Properties predicted by machine learning for real and hypothetical materials.

Crystal	Symmetry	Case	Method	Formation energy [eV]
Bi4C8CsO24Tl3	C2/c	neutral Tl vacancy, Tl-rich	ML-DFT (r2SCAN)	2.85